# ML estimates for materials that may not exist (not calculations)

orthorhombic Ni4Ti6F4N5 [No. 65], (100) slab by ML-DFT-r2SCAN → work function 3.92 eV
tetragonal HfAg3 [No. 139], (112) slab by ML-DFT-r2SCAN → work function 4.38 eV
rhombohedral Ag8Ga [No. 148], (10-14) slab by ML-DFT-r2SCAN → work function 4.28 eV
orthorhombic Y3Mn4AlZn2Pd2 [No. 62], (011) slab by ML-DFT-r2SCAN → work function 3.39 eV
cubic MgAuAs [No. 216], (100) slab by ML-DFT-r2SCAN → work function 4.28 eV
cubic CaCu [No. 221], (310) slab by ML-DFT-r2SCAN → work function 2.78 eV
Zn4AlAg [P4/mmm], (105) surface by ML-DFT-r2SCAN → work function 4.39 eV
CuCr2Te4 [Fd-3m], (111) surface by ML-DFT-r2SCAN → work function 4.69 eV
monoclinic Cu2Rh3 [No. 15], (11-3) slab by ML-DFT-r2SCAN → work function 5.02 eV
monoclinic Y3U2Ru4 [No. 12], (310) slab by ML-DFT-r2SCAN → work function 3.31 eV
orthorhombic TbNiGa2 [No. 63], (021) slab by ML-DFT-r2SCAN → work function 3.49 eV
NbAs2 [C2/m], (111) surface by ML-r²SCAN+rVV10 → work function 4.83 eV